S12H8CaN2O6 (space group P21/c)
functional: ML-r²SCAN+rVV10
conduction-band effective mass: 6.7 mₑ

palladium(111) on tantalum nitride (10−11) (ε-TaN structure)
functional: ML-r²SCAN+rVV10
remark: this method failed a lab check
work of separation: 3.66 J m-2

amorphous (ZnO)0.802(In2O3)0.114(Ga2O3)0.084
functional: ML-r²SCAN+rVV10
remark: a learned potential made the glass
energy of formation: -1.66 eV/atom

In4Mn7PbAg4Te16 (space group I-4)
functional: ML-HSEsol
predicted VBM–CBM gap: 1.13 eV

β-Ga1.75In0.25O3/β-Ga0.75Al1.25O3 heterojunction grown on β-Ga2O3(001)
functional: an ML model of a dielectric-dependent hybrid+SOC
remark: this method failed a lab check
conduction band offset ΔEc (positive if lower in β-In0.25Ga1.75O3): 1.25 eV

AlY3S6 (space group Cmc21), absolute temperature 300 K
functional: ML-r²SCAN+rVV10
isotope-pure lattice thermal conductivity (LTC): 3.7 W/(m K)

gallium antimonide/Cd0.9375Zn0.0625Se heterojunction grown on GaSb(001)
functional: ML-HSE06+SOC
remark: this method failed a lab check
valence band offset ΔEv (positive if lower in Zn0.0625Cd0.9375Se): 1.42 eV

Cu3Ga8ZnO16 (space group Imma), absolute temperature 300 K
functional: ML-r²SCAN+U
isotope-pure lattice thermal conductivity (LTC): 12.7 W/(m K)